1. LaTe/Si(111) interface: ML-r²SCAN with HSE06 band edges (remark: this method failed a lab check) n-SBH 0.52 eV
2. Nb(110) on NaF(001) (rock salt structure): ML-r²SCAN+rVV10 with HSE06 band edges n-SBH 2.41 eV
3. LaAuBi2(001) [P4/nmm]: ML-r²SCAN+rVV10 γ_surf 0.86 J/m²
4. Ta6VW5 [Immm]: ML-DFT-r2SCAN K0 241 GPa
5. SrBiO3(11-2) [C2/m]: ML-DFT-r2SCAN γ_surf 0.68 J/m²
6. Gd2MoO5 [C2/m]: ML-DFT-r2SCAN electron effective mass m* 3.7 mₑ
7. Ag2BeSiSe4 [I-4], Cu on Be's site: ML-r²SCAN with HSE06 band edges (remark: further charges may be stable) acceptor ionization energy (-/0) 0.84 eV
8. Ge–Te–Se glass (45 at.% Ge, 42 at.% Te and 13 at.% Se): ML-r²SCAN+rVV10 (remark: a learned potential made the glass) volumetric mass density 5.32 g/cm3
9. Ni6CuSb [P-6m2]: ML-DFT-r2SCAN plasma frequency 3.02 eV
10. Li2PdO2 [Immm], point defect Te_O: ML-r²SCAN with HSE06 band edges (remark: further charges may be stable) donor level (0/+) above Ev 0.77 eV
11. MgCd3Te4 [P-43m], interstitial Au: an ML model of the study of a defect (r²SCAN+rVV10, against HSE06's band edges) (remark: further charges may be stable) E_form (mid-gap Fermi level, growth conditions favoring the defect) 1.24 eV
12. R-3 BaSnF6(01-12) on Fd-3m Ge(110), fit 2: ML-r²SCAN+rVV10 (remark: this method failed a lab check) work of separation 0.41 J/m²
13. CaMgAlFeO5 [Ima2]: ML-r²SCAN+U hole mass 1.77 mₑ
14. AgMg deposited on a-Al2O3: ML-DFT-r2SCAN (remark: a learned potential made the glass) unrelaxed interfacial separation energy per unit area 1.61 J/m²
15. CsFe2SnBr8 [P1]: ML-r²SCAN+U+rVV10 electron effective mass m* 24.6 mₑ
16. C14H12N6S2(100) [P-1], from the bulk band edges: ML-DFT-r2SCAN VBM depth below vacuum 5.49 eV